Ba2Sc2In (Immm) / ML-r²SCAN / mean acoustic wave velocity 2.0 km s⁻¹
Au3InZn6Al2 (#166) / ML-r²SCAN / mean acoustic wave velocity 1.8 km s⁻¹
Zn5Pt (#189) / ML-r²SCAN / mean acoustic wave velocity 2.4 km s⁻¹
ScLaNbO6 (P42nm) / ML-r2SCAN+U / mean acoustic wave velocity 3.6 km s⁻¹
La3Ho4Ag3Te2Se10 (Amm2) / ML-r2SCAN+rVV10 / mean acoustic wave velocity 2.3 km s⁻¹
SrSc2O4 (C2/c) / ML-r²SCAN / mean acoustic wave velocity 4.5 km s⁻¹
Au7Co45Zr2 (#87) / ML-r²SCAN / mean acoustic wave velocity 2.8 km s⁻¹
Zn2AuSc2 (#12) / ML-r²SCAN / mean acoustic wave velocity 2.4 km s⁻¹
Ba2Sr2Ca4PdAu8 (P-6m2) / ML-r²SCAN / mean acoustic wave velocity 1.6 km s⁻¹
Ba2As2O7 (#12) / ML-r²SCAN / mean acoustic wave velocity 2.4 km s⁻¹
Sc7InAs7PW7 (#99) / ML-r²SCAN / mean acoustic wave velocity 3.0 km s⁻¹
ZnRhAl (#74) / ML-r²SCAN / mean acoustic wave velocity 3.6 km s⁻¹
MnCuAu4Br8F8 (C2/c) / ML-r2SCAN+rVV10 / mean acoustic wave velocity 1.4 km s⁻¹
Ca2Ba2Te3P (#164) / ML-r2SCAN+rVV10 / mean acoustic wave velocity 2.3 km s⁻¹
GaBiAu2Sc (#129) / ML-r²SCAN / mean acoustic wave velocity 1.5 km s⁻¹
Ba8PdAu4 (R-3m) / ML-r²SCAN / mean acoustic wave velocity 1.3 km s⁻¹
Cd2LiIO6 (#148) / ML-r²SCAN / mean acoustic wave velocity 2.9 km s⁻¹
Pd2AuSi (P4/mmm) / ML-r²SCAN / mean acoustic wave velocity 1.9 km s⁻¹
SrAu4Zn6 (P-6m2) / ML-r²SCAN / mean acoustic wave velocity 1.5 km s⁻¹
HfSnIn2P4 (#136) / ML-r²SCAN / mean acoustic wave velocity 2.7 km s⁻¹
Au7AgIn4Zn4 (#99) / ML-r²SCAN / mean acoustic wave velocity 1.3 km s⁻¹
Sn2In6Ca (#215) / ML-r²SCAN / mean acoustic wave velocity 1.15 km s⁻¹
DyFrS2 (#194) / ML-r2SCAN+rVV10 / mean acoustic wave velocity 2.4 km s⁻¹
SbNbSe4 (Pm) / ML-r2SCAN+rVV10 / mean acoustic wave velocity 2.0 km s⁻¹
FeCo2NaF8 (#65) / ML-r2SCAN+U / mean acoustic wave velocity 3.2 km s⁻¹
PtVZr2 (#123) / ML-r²SCAN / mean acoustic wave velocity 2.5 km s⁻¹
IrGd2SrO6 (#14) / ML-r²SCAN / mean acoustic wave velocity 2.7 km s⁻¹
Rh3MnRu2 (#65) / ML-r²SCAN / mean acoustic wave velocity 3.9 km s⁻¹
PtSeO (#12) / ML-r2SCAN+rVV10 / mean acoustic wave velocity 1.9 km s⁻¹
SnTa4C2As (#187) / ML-r²SCAN / mean acoustic wave velocity 3.1 km s⁻¹
Al2Ir2CoFe (#123) / ML-r²SCAN / mean acoustic wave velocity 3.5 km s⁻¹
CdY6O8 (#225) / ML-r²SCAN / mean acoustic wave velocity 4.1 km s⁻¹